Estimates for ideal, clean interfaces

At the estimated r2SCAN+rVV10 level, R-3m LiPb(01-12) on Fm-3m SrO(100) (remark: this method failed a lab check: work of separation) shows a W_sep of 0.68 J/m2.
According to estimated r2SCAN+rVV10, the cubic SrF2 (111)/cubic spinel ZnAl2S4 (111) interface has a W_sep of 0.86 J/m2.
At the estimated r2SCAN+rVV10 level, the rhombohedral PdCoO2 (01-12)/antiferroelectric PbZrO3 (011) interface (remark: this method failed a lab check: work of separation) shows a W_sep of 1.17 J/m2.
According to estimated r2SCAN+rVV10, the tetragonal TiAl3 (101)/orthorhombic perovskite NaMgF3 (001) interface (remark: this method failed a lab check: work of separation) has a W_sep of 0.69 J/m2.
At the estimated r2SCAN+rVV10 level, the rhombohedral KPrS2 (10-14)/tetragonal SmSF (001) interface shows a W_sep of 0.58 J/m2.
At the estimated r2SCAN+rVV10 level, P63/mmc GaSe(0001) on R-3m MgAl2Se4(0001) shows a W_sep of 0.26 J/m2.
At the estimated r2SCAN+rVV10 level, the hexagonal Pt2Ge (10-11)/cubic MgAg (110) interface shows a W_sep of 2.82 J/m2.
At the estimated r2SCAN+rVV10 level, the cubic Cu3NbS4 (100)/tetragonal Si3Ge (110) [diamond structure (100)] interface shows a W_sep of 1.25 J/m2.
At the estimated r2SCAN+rVV10 level, Fm-3m Al(100) on F-43m CuI(100) (remark: this method failed a lab check: work of separation) shows a W_sep of 0.79 J/m2.
At the estimated r2SCAN+rVV10 level, the bcc Cr (111)/hexagonal LaGa2 (0001) interface shows a W_sep of 3.73 J/m2.
According to estimated r2SCAN+rVV10, Fm-3m ThSe(100) on P63/mmc V2AlC(10-10) has a W_sep of 1.56 J/m2.
At the estimated r2SCAN+rVV10 level, V(110) on SiO2(100) (rutile structure) (remark: this method failed a lab check: a work of adhesion's change between two substrates) shows a W_sep of 1.69 J/m2.
According to estimated r2SCAN+rVV10, the tetragonal SnO (001)/cubic TiPtGe (100) interface has a W_sep of 1.19 J/m2.
According to estimated r2SCAN+rVV10, the tetragonal Pd4Se (100)/orthorhombic CsS (101) interface (remark: this method failed a lab check: work of separation) has a W_sep of 1.29 J/m2.
At the estimated r2SCAN+rVV10 level, a Ba (110)/orthorhombic perovskite-type YAlO3 (100) stack (remark: this method failed a lab check: a work of adhesion's change between two substrates) shows a W_sep of 0.94 J/m2.
According to estimated r2SCAN+rVV10, P21/c LaVO4(001) on P-3m1 Ho2O2Se(0001) has a W_sep of 1.06 J/m2.
According to estimated r2SCAN+rVV10, the orthorhombic Y4C5 (100)/cubic CsBr (110) interface (remark: this method failed a lab check: work of separation) has a W_sep of 0.57 J/m2.
According to estimated r2SCAN+rVV10, the hexagonal TaB2 (10-11)/tetragonal Ti5Te4 (110) interface has a W_sep of 1.16 J/m2.
According to estimated r2SCAN+rVV10, the orthorhombic Zr2Se (010)/orthorhombic SrCaSi (100) interface (remark: this method failed a lab check: work of separation) has a W_sep of 1.36 J/m2.
According to estimated r2SCAN+rVV10, the hexagonal CdS (10-10)/zinc-blende AgI (100) interface has a W_sep of 0.39 J/m2.
According to estimated r2SCAN+rVV10, Ba(110) on Hf-ended SrHfO3(101) (orthorhombic perovskite structure) (remark: this method failed a lab check: a work of adhesion's change between two substrates) has a W_sep of 1.42 J/m2.
At the estimated r2SCAN+rVV10 level, the tetragonal CoGa3 (001)/cubic TiNiSn (110) interface (remark: this method failed a lab check: work of separation) shows a W_sep of 2.9 J/m2.
According to estimated r2SCAN+rVV10, the monoclinic Nb6C5 (110)/monoclinic TaSe3 (10-1) interface has a W_sep of 1.77 J/m2.
At the estimated r2SCAN+rVV10 level, an Al (001)/rock salt-type ZrN (001) stack (remark: this method has passed no lab check, and failed one on pairs that react) shows a W_sep of 1.84 J/m2.